# ML estimates for real and hypothetical materials (not simulated directly)

compound  functional  remark  mass per unit volume [g/cm^3]
non-crystalline TiMgON (36.4 at.% Ti, 3.6 at.% Mg, 27 at.% O and 33 at.% N)  ML-r2SCAN+rVV10  a learned potential made the glass  4.13
non-crystalline Ti-doped ZrO$_2$ (14 cation % Ti)  ML-r2SCAN+rVV10  a learned potential made the glass  5.33
non-crystalline TiSe$_5$S$_4$  ML-r2SCAN+rVV10  a learned potential made the glass  3.37
amorphous Ge1S88Te11  ML-r2SCAN+rVV10  a learned potential made the glass  2.54
amorphous Lu73In27 oxide  ML-r2SCAN+rVV10  a learned potential made the glass  8.69
amorphous In53Ga35Zr12 oxide  ML-r2SCAN+rVV10  a learned potential made the glass  6.16
non-crystalline AlHfLaON (17.3 at.% Al, 16.9 at.% Hf, 4.2 at.% La, 52.3 at.% O and 9.2 at.% N)  ML-r2SCAN+rVV10  a learned potential made the glass  6.74
amorphous Hf89Ta8Ag3 oxide  ML-r2SCAN+rVV10  a learned potential made the glass  9.42
a-Ni-Zr-Sb (25 at.% Zr and 7 at.% Sb, balance Ni)  ML-r2SCAN  a learned potential made the glass  8.30
amorphous B51Ti26Hf23  ML-r2SCAN  a learned potential made the glass  8.00
amorphous B69Al26Si5 oxynitride with 77% N  ML-r2SCAN+rVV10  a learned potential made the glass  2.57
non-crystalline SiBON (22.5 at.% Si, 19.2 at.% B, 27.4 at.% O and 30.9 at.% N)  ML-r2SCAN+rVV10  a learned potential made the glass  2.37
a-Al-Ge-Si (28 at.% Ge and 9 at.% Si, balance Al)  ML-r2SCAN+rVV10  a learned potential made the glass  3.90
amorphous Bi68Ti20Te12 oxide  ML-r2SCAN+rVV10  a learned potential made the glass  7.48
non-crystalline IGTO (Sn:In:Ga = 55:27:18)  ML-r2SCAN+rVV10  a learned potential made the glass  6.50
non-crystalline aluminum lanthanum zirconium oxide (Al$_{0.38}$La$_{0.34}$Zr$_{0.28}$O$_{1.64}$)  ML-r2SCAN+rVV10  a learned potential made the glass  5.07
amorphous Ti59Ge22Nb19 oxide  ML-r2SCAN+rVV10  a learned potential made the glass  4.08
amorphous As33Ga27Te40  ML-r2SCAN+rVV10  a learned potential made the glass  5.23
non-crystalline hafnium scandium lanthanum oxide (Hf$_{0.43}$Sc$_{0.41}$La$_{0.16}$O$_{1.715}$)  ML-r2SCAN+rVV10  a learned potential made the glass  6.85
amorphous Ge47Si29Al24 oxide  ML-r2SCAN+rVV10  a learned potential made the glass  3.12
non-crystalline Te-Ti-In (32 at.% Ti and 12 at.% In, balance Te)  ML-r2SCAN+rVV10  a learned potential made the glass  5.42
amorphous W76Bi20Ge4 oxide  ML-r2SCAN+rVV10  a learned potential made the glass  6.01
amorphous Co57Sn34In9 oxide  ML-r2SCAN+rVV10  a learned potential made the glass  6.23
a-Zr-B-Nb-La (22 at.% B, 20 at.% Nb and 9 at.% La, balance Zr)  ML-r2SCAN  a learned potential made the glass  6.59